Surrogate-model predictions

Calculations on the nearest-neighbour configuration of the Na interstitial and Ti occupying one Si site in 4H-SiC (P63mc) with ML-predicted HSE06 yield a binding energy of the pair in charge state 0 of 0.93 eV.
Calculations on the I_O-Ni_i pair in α-Al2O3 (R-3c) with ML-HSE06 yield a binding energy (attraction positive) for I_O(+1) + Ni_i(+1) → I_O–Ni_i(+2) of -0.05 eV.
With surrogate HSE06, we obtain for B on Ga's site next to interstitial H in β-Ga2O3 a binding energy (Fermi level at the conduction band's bottom) of 0.57 eV.
With ML-predicted HSE06, we obtain for a Li_i interstitial beside interstitial H in HfO2 (Pca21) a stabilization energy of the pair in H_i(+1) + Li_i(+1) → H_i–Li_i(+2) of -0.07 eV.
With ML-estimated HSE06, we obtain for B on In's site next to C on O's site in bixbyite In2O3 (Ia-3) a charge-conserving binding energy for B_In(0) + C_O(+2) → B_In–C_O(+2) of 2.04 eV.
Calculations on B at a site normally held by Zn as a nearest neighbour of Re at a site normally held by Ga in crystalline InGaZnO4, with Ga and Zn ordered in rows with ML-predicted HSE06 yield a complex binding energy for total charge +3 of -0.22 eV.
Calculations on a Cr_i interstitial paired with an extra, interstitial iron atom in c-Si with ML-estimated HSE06 yield a pair binding energy (Cr_i(+1) + Fe_i(+1) → Cr_i–Fe_i(+2)) of 0.14 eV.
Calculations on W in place of one Ga atom beside As substituting for N in wurtzite GaN (P63mc) with estimated HSE06 yield a binding energy (positive if they attract) (between neutral defects) of 0.62 eV.
With ML-predicted HSE06, we obtain for the nearest-neighbour configuration of the N-on-O substitution and the Cd_La substitutional defect in hexagonal La2O3 a binding energy of the +2 complex of 1.54 eV.